Estimates for ideal, clean interfaces

At the ML-predicted r2SCAN+rVV10 level, LiZn (111) on a Cu (100) substrate shows a work of separation W_sep of 2.25 J/m2. At the ML-predicted r2SCAN+rVV10 level, Pm-3m RuAl(110) on P6/mmm AlB2(10-11) shows a work of separation W_sep of 4.03 J/m2.